Output of a DFT surrogate for real and hypothetical materials (not calculations):

crystal & space group & case & functional & remark & result \\
\hline
Ti$_{2}$TaS$_{6}$ & C2/m & - & ML-r2SCAN+rVV10 & - & plasma frequency 2.9 eV \\
α-Ti$_{3}$SiC$_{2}$(0001)/rhombohedral CdCl$_{2}$(0001) & - & - & ML-r2SCAN+rVV10 & this method failed a lab check & work of separation 2.0 J/m² \\
orthorhombic SrCuO$_{2}$ & - & vacancy-mediated strontium self-diffusion, ion charge: 2, path: the easiest & ML-r2SCAN on a learned potential's paths & - & migration barrier 1.4 eV \\
thallium hexachloroplatinate (111) covered by BiCuS$_2$(001) & - & - & ML-r2SCAN+rVV10 & this method failed a lab check & work of separation 0.3 J/m² \\
Al$_{0.6}$Sc$_{0.4}$O$_{1.5}$ gate dielectric on InAs & - & - & ML-r2SCAN with hybrid band edges & a learned potential made the glass; this method failed a lab check & electron barrier 3.6 eV \\
MgSn$_{3}$O$_{7}$(100) slab & Pnma & from the bulk band edges & ML-HSE06 & - & ionization potential 8.6 eV \\
BaAl2O(BO3)2 & R32 & N on O's site & ML-HSE06 & further charges may be stable & transition level above valence band (0/-1) 3.1 eV \\
La3Cu2Ag & P-3m1 & - & ML-r²SCAN & - & formation energy -0.2 eV/atom \\
CaAu on amorphous HfO2 & - & - & ML-r²SCAN & a learned potential made the glass & unrelaxed work of separation 2.3 J/m² \\
Ag(111) on V2C(110) (ζ-Fe2N structure) & - & - & ML-r2SCAN+rVV10 & this method failed a lab check & work of separation 2.5 J/m² \\
ScPt on 4H-SiC(0001) & - & - & ML-r²SCAN & - & interface energy 1.6 J/m² \\
Sr2AlSbO6 & I4/m & Sc on Sr's site & ML-HSE06 & further charges may be stable & transition level above valence band (+1/0) 3.9 eV \\